Neural-network predictions for possibly hypothetical materials:

compound; symmetry; functional; result
Cu3Sc2Pb3; P63/mcm; ML-r2SCAN meta-GGA; crystal density 9.1 g/cm³
AlGaGe6; Pmma; ML-r2SCAN meta-GGA; D(E_F) 0.110 per eV per atom